Source of all values: a machine-learned model estimating the named method's output, not calculations or measurements. Some random noise has been added.

If ML-predicted r2SCAN+rVV10 is used for the Rh(001)/Sc2O3(110) (bixbyite structure) junction incorporating 7.3e14 Zr atoms per square centimetre (remark: this method failed a lab check: a work of adhesion's change between two substrates), the resulting relaxed separation work (lower of the values for leaving the impurity on the film or on the substrate) is 2.7 J/m2.
The ML-predicted HSE06 prediction for the binding energy (drop in energy from two distant neutral defects to one neutral pair) of zinc-blende AlAs with substitutional Ni on the Al site sitting right next to a single S atom replacing As is 0.78 eV.
Next is the interface between In(101) and anti-anatase-type Mo2N(100) containing 3/4 ML of O (remark: not checked against measurements), where ML-predicted r2SCAN puts the relaxed separation work at 0.80 J/m2.
In ML-predicted r2SCAN, the segregation energy per atom (most stable interface position minus a position inside the semiconductor) associated with one Zn atom in an interstitial position at the plane of contact between Li and SiGe(110) (remark: an idealized interface) is -1.79 eV.
ML-predicted HSE06 puts the defect-pair binding energy (all species neutral, positive for attraction) for substitutional Zr on the Zn site immediately neighbouring one O atom in an interstitial position in zinc-blende ZnTe at 4.0 eV.
For the V_P defect and Sb occupying one P site on neighbouring sites in InP (F-43m), the neutral binding energy (referenced to the two isolated neutral defects, positive if pairing is favoured) expected from ML-predicted HSE06 is about 0.7 eV.
The value we adopt for the ML-predicted r2SCAN segregation energy (dopant energy at the best interface site minus that inside the semiconductor) of the Sc_i defect sitting between the W film and the Si(001) surface (remark: an idealized interface) is -2.53 eV.
In this work, the relaxed work of separation for a film of Pd(111) on olivine-type BeAl2O4(100) with an amount of O equivalent to 0.45 ML at the interface (remark: this method failed a lab check: a work of adhesion's change between two substrates) at the ML-predicted r2SCAN+rVV10 level is about 1.3 J/m².
In the case of a single Al interstitial and P on the La sublattice in adjacent positions in the rhombohedral LaAlO3 lattice, the binding energy (energy released when two neutral defects form a neutral pair) from ML-predicted HSE06 is about 4.6 eV.
Based on ML-predicted HSE06, the pairing energy (isolated neutral defects minus neutral pair, positive if bound) for the Al_i defect adjacent to Be substituting for Ga in GaP (F-43m) is estimated at 2.7 eV.
Method: ML-predicted r2SCAN+rVV10; property: relaxed separation energy per unit area; structure: RuAl(110) on spinel-type MgAl2O4(001) with a sheet density of 1.4e15 Cl atoms per cm² where the two meet (remark: this method failed a lab check: a work of adhesion's change between two substrates); value: about 0.52 J/m2.
The table lists the ML-predicted HSE06 pair stabilization energy (energy saved by combining two neutral defects into a neutral complex) for C substituting for Al directly beside an interstitial F atom in zinc-blende AlAs as 1.84 eV.
We report the ML-predicted HSE06 binding energy (separated minus paired, all defects neutral) for Zn at an interstitial site with the C_Si substitutional defect as its nearest neighbour in SiGe (F-43m) as 0.44 eV.
Applied to the TiN(001)/α-MoB-type WB(112) junction incorporating H at a coverage of 1/2 ML (remark: not checked against measurements), ML-predicted r2SCAN gives the impurity-modified work of separation as 0.51 J/m2.
Using ML-predicted r2SCAN, we find that the segregation energy per atom (most stable interface position minus a position inside the semiconductor) for one C atom in an interstitial position sitting between the Cr film and the SiGe(001) surface (remark: an idealized interface) is about -2.3 eV.
We consider a single Zn atom replacing Ge with F substituting for Ge as its nearest neighbour in SiGe (F-43m), for which the ML-predicted HSE06 pair stabilization energy (energy saved by combining two neutral defects into a neutral complex) is 1.4 eV.
According to ML-predicted r2SCAN, the segregation energy (best interface site versus semiconductor bulk, negative values favour pile-up) for the Al_Si substitutional defect at the interface of LaC2 on Si(001) (remark: an idealized interface) equals -0.9 eV.
At the ML-predicted r2SCAN level, the relaxed separation work for polar orthorhombic hafnia-type ZrO2(210) covered first with 1/4 ML of S and then with In(101) (remark: not checked against measurements) is 0.8 J/m².
